Read every value below as a machine-learned estimate of what the stated method would give, not as a calculation or measurement. Some random noise has been added.

The surrogate r2SCAN value of the segregation energy (best interface site versus semiconductor bulk, negative values favour pile-up) for an interstitial Co atom at the interface between RuO2 and Ge(001) (remark: an idealized interface) is -1.1 eV.
With the surrogate r2SCAN functional, the interfacial segregation energy (energy at the preferred interface site, taking the semiconductor interior as zero) for substitutional Be on the Si site at the ScGa2/SiGe(001) interface (remark: an idealized interface) works out to about -1.37 eV.
According to surrogate r2SCAN, the energy of segregation (dopant at the optimal interface site minus dopant in the semiconductor) for one F atom in an interstitial position at the junction of Rh2Sb and Si(001) (remark: an idealized interface) equals -1.40 eV.
Surrogate r2SCAN | Cu at an interstitial site sitting between the LaSi (FeB type) film and the Ge(001) surface (remark: an idealized interface) | energy of segregation (dopant at the optimal interface site minus dopant in the semiconductor) | -1.98 eV
Surrogate r2SCAN segregation energy (energy change on moving the dopant from inside the semiconductor to its most stable interface site) for an interface between amorphous Ba0.8La0.2O1.1 and Si(001) containing interstitial O (remark: an idealized interface; a learned potential made the glass): about -1.00 eV.
Next is the Al_i defect located at the Si(001)/NbRh3 boundary (remark: an idealized interface), where surrogate r2SCAN puts the best-site segregation energy at -3.1 eV.
When the Si_Ge substitutional defect at the plane of contact between C49-TiSi2 and Ge(110) (remark: an idealized interface) is treated with surrogate r2SCAN, the segregation energy (minimum dopant energy over interface sites minus its energy within the semiconductor) is about 0.1 eV.
